compound  functional  remark  total dielectric constant (electronic + ionic)
non-crystalline 36.1La2O3–36.7HfO2–27.2ZrO2 (mol%)  ML-r2SCAN  a learned potential made the glass  24
non-crystalline Nb86H14 (density 2.096 g/cm³)  ML-r2SCAN  a learned potential made the glass  17
non-crystalline 69Bi2O3–31Ta2O5 (mol%)  ML-r2SCAN  a learned potential made the glass  27
amorphous Pb64La19Mo17 oxide  ML-r2SCAN  a learned potential made the glass  20
non-crystalline 73.2TiO2–12.4BaO–11.3SiO2–3.1Bi2O3 (mol%)  ML-r2SCAN  a learned potential made the glass  23
non-crystalline 56.5HfO2–34.8TiO2–8.7P2O5 (mol%)  ML-r2SCAN  a learned potential made the glass  17
amorphous Si53In38P9 oxide  ML-r2SCAN  a learned potential made the glass  8
non-crystalline 45TiO2–40SiO2–15PbO (mol%)  ML-r2SCAN  a learned potential made the glass  13